Learned estimates of DFT results for materials that may not exist

ML-r2SCAN+rVV10 gives CsRb2InCl6 [P21/c] an electron effective mass of 0.83 m_0.
ML-r2SCAN meta-GGA gives amorphous Sb80Ti20 oxide (remark: a learned potential made the glass) a formation energy of -1.96 eV atom⁻¹.
ML-r2SCAN+rVV10 gives the ordered Sr0.5Ca0.5Br2(110) surface [P1, triclinic] a surface energy σ of 0.33 J/m².
ML-r2SCAN+rVV10 predicts that Imm2 Cu2GeTe3(010) on Pm-3m AuZn(100) (remark: this method failed a lab check) has an interface separation energy of 1.18 J/m².
ML-r2SCAN meta-GGA gives Ho4Mn5In6O20 [Pbcn, orthorhombic] (at T = 300 K) a kL (no isotope scattering) of 4.3 W/m·K.
ML-r2SCAN meta-GGA gives crystalline MoTaN2 on amorphous Al2O3 with 4.5 O/nm² between them (remark: a learned potential made the glass; this method failed a lab check) an eWF of 4.90 eV.
ML-r2SCAN meta-GGA predicts that the point defect V_Pd^× in TiPd [P4/mmm, tetragonal] (Pd-rich) has a ΔEf of 2.63 eV.
ML-r2SCAN meta-GGA gives Ra4Ba2Hf5TiO18 [Amm2] a G of 97 GPa.
ML-r2SCAN+rVV10 predicts that a-Zn0.74Ga0.13Ge0.13O1.195 (remark: a learned potential made the glass) has a gravimetric density of 5.30 g/cm3.
ML-HSE06 hybrid DFT predicts that the LiYO2(110) surface [C2/c, monoclinic] (from the bulk band edges) has an ionization energy of 5.92 eV.
ML-r2SCAN+rVV10 with HSE06 band edges predicts that the point defect V_S in WSb2Se2S4 [P3m1, trigonal] (under the most favorable growth conditions for the defect) (remark: further charges may be stable) has a ΔHf (EF = E_VBM + Eg/2) of 1.23 eV.
ML-r2SCAN meta-GGA gives Mg4Zr2In5 [Pmm2, orthorhombic] a Drude plasma frequency of 3.65 eV.
ML-r2SCAN meta-GGA predicts that TiTaIr2 [P-4m2, tetragonal] has an electrical resistivity at 300 K of 31.7 uOhm cm.
ML-r2SCAN meta-GGA predicts that a-Si0.63La0.37O1.815 (remark: a learned potential made the glass) has an estimated Eg including tail states of 4.56 eV.
ML-r2SCAN+rVV10 with HSE06 band edges predicts that Fm-3m NaBr(100) on Ibam SiS2(010), fit 2 has a barrier height for holes going from NaBr to SiS2 of 0.16 eV.
ML-DFT (PBEsol) gives the Ti2AuBe2(111) surface [P4/mbm, tetragonal] a surface energy σ of 2.61 J/m².